Machine-learning estimates, not calculations

crystal & functional & remark & work of separation [J/m²] \\
\hline
tetragonal Ta2Ni(211) covered by orthorhombic SrRuO3(010) & surrogate r2SCAN+rVV10 & - & 5.34 \\
Hf(0001) on V-ended V3Si(111) (A15 structure) & surrogate r2SCAN+rVV10 & this method has passed no lab check, and failed one on pairs that react & 4.14 \\
trigonal SrMg2Sb2(0001) covered by D03 LaMg3(111) & surrogate r2SCAN+rVV10 & this method failed a lab check: work of separation & 1.24 \\
hexagonal Ta2GaC(0001) covered by tetragonal Hf2Si(211) & surrogate r2SCAN+rVV10 & - & 4.74 \\
cubic KBr(100) covered by L12 NbIr3(110) & surrogate r2SCAN+rVV10 & this method failed a lab check: work of separation & 0.71 \\
cubic ScSe(100) covered by cubic MgAu(111) & surrogate r2SCAN+rVV10 & - & 1.23 \\
orthorhombic SrZnO2(001) covered by rock-salt ErAs(100) & surrogate r2SCAN+rVV10 & this method failed a lab check: work of separation & 1.27 \\
Ni(111) coating on wolframite-type InTaO4(010) & surrogate r2SCAN+rVV10 & this method failed a lab check: a work of adhesion's change between two substrates & 1.75 \\
cubic RbCl(100) covered by B2 ErMg(100) & surrogate r2SCAN+rVV10 & this method failed a lab check: work of separation & 0.35 \\
TiO2(101) [P4_2/mnm] covered by CsCl-type NdCd(110) & surrogate r2SCAN+rVV10 & this method failed a lab check: work of separation & 1.84 \\
Ce(111) on Ni2B(101) (CuAl2 structure) & surrogate r2SCAN+rVV10 & this method has passed no lab check, and failed one on pairs that react & 3.83 \\
hexagonal ZrNi3(0001) covered by fcc Pd(111) & surrogate r2SCAN+rVV10 & - & 4.66 \\
Fm-3m Pt(111) on Pnnm FeSe2(001) & surrogate r2SCAN+rVV10 & this method failed a lab check: work of separation & 2.7 \\
Rh(111) coating on Fe2P-type Pd2Si(0001) & surrogate r2SCAN+rVV10 & this method has passed no lab check, and failed one on pairs that react & 3.58 \\
orthorhombic Ca3GeO(110) covered by trigonal TiTe2(0001) & surrogate r2SCAN+rVV10 & this method failed a lab check: work of separation & 1.07 \\
tetragonal CuInSe2(101) covered by trigonal Sc2C(0001) & surrogate r2SCAN+rVV10 & this method failed a lab check: work of separation & 2.45 \\